Machine-learning estimates, not calculations

| compound | system | theory | charge-neutral pair binding energy [eV] |
|---|---|---|---|
| wurtzite GaN | Ga_N-Li_i pair | surrogate HSE06 | 1.59 |